Estimates, from a fitted model

For each compound: ML-estimated longitudinal speed of sound [km/s]; ML-estimated Debye characteristic temperature [K]; ML-estimated bulk modulus B [gigapascals]; ML-estimated coefficient of thermal conductivity [W/(cm K)]; ML-estimated melting point [kelvin]
B4BaH20N2, 3.82 300 13.6 0.0199 480
Ba3Cr2(SiO4)3, 6.0 460 109 0.0288 2000
LiTbSb2, 3.70 240 57 0.161 1500
Zn0.1Al0.9, 6.2 420 76 1.03 840
I2O7, 3.76 270 28.2 0.056 460
As4Na2Zn5, 3.89 260 43.9 0.0189 1200
Eu3.36Gd0.64Bi3, 2.90 160 42.0 0.0129 1700
Ga4Te3, 3.35 220 35.8 0.0184 880
Mg0.1V0.9, 6.1 390 143 0.126 1700
K0.03Tl2.97SbSe4, 2.08 120 20.5 0.00342 680
HoGa4Au, 3.89 270 89 0.239 1100
R-3 I3Tl, 1.84 94 10.7 0.00427 490
C2/m Zr7N4, 6.5 420 178 0.202 2500
Ca0.08Rb0.92Ru2As2, 3.64 220 46.2 0.099 1400
Si0.95Mg0.05, 8.2 570 87 0.202 1300
Bi2O6S, 4.10 290 80 0.0149 1200
Er2Ca3O6, 6.0 440 114 0.0254 2300
Er7C2I12As, 2.60 140 24.2 0.0082 1200
BaS0.75Cr0.25O4, 4.25 280 56 0.0228 1200
Yb0.85Tb0.15NiGe2, 4.34 280 102 0.126 1400
Sc2Tl3F9, 3.34 220 37.0 0.0132 980
Er0.98Lu0.02, 3.09 190 44.4 0.099 1700
BrO4P2Y, 4.42 310 34.1 0.0261 930
Cr4Lu2O14S, 5.4 380 88 0.0261 1500